{"compound": "Pd2Zn", "space_group": "Pnma", "system": "(210) surface", "method": "ML-r2SCAN", "vacuum work function [eV]": 4.75}
{"compound": "rock-salt MgO (100) on top of monoclinic NdCuS2 (001)", "method": "ML-r2SCAN+rVV10", "remark": "this method failed a lab check", "W_sep [J/m^2]": 0.43}